Estimates, from a fitted model

For each compound: ML-estimated band gap energy [eV]; ML-estimated Debye temperature [K]; ML-estimated thermal conductivity λ [W m⁻¹ K⁻¹]; ML-estimated Youngs modulus [gigapascals]
SrHfP2S8 = 2.61 240 1.1 40.0
Sb0.04Bi1.96PdO4 = 1.34 210 2.2 57
Sr3Bi0.99Sb0.01P3O12 = 4.00 380 1.5 98
Sr0.66Nb2Sb2Pb0.34O9 = 3.15 360 1.1 114
Cs2BeGe0.92Sn0.08Se4 = 2.36 160 0.8 24.2
LiSc0.75Sb0.25Te2 (Fm-3m, no. 225) = 0.71 220 0.9 56
Sc2As3N5 = 2.20 490 9 166
NdCl0.7Br0.3O = 4.82 290 2.4 97
Eu0.01Y0.99H2O2F = 6.79 460 2.3 99
BaHgTe0.02S1.98 = 1.85 190 0.51 47.7
Ni2BaSe3 = 0.47 210 1.6 51
Sc2Nd2BaO7 = 5.01 470 2.2 196
Cs3Bi0.28Sb1.72Br9 = 2.46 130 0.28 18.2
CoI1.95Br0.05O6 = 3.55 240 1.6 46.2
LuTl4As2Cl12 = 3.21 140 0.36 21.9
Ti4AgOF9 = 1.70 380 1.4 84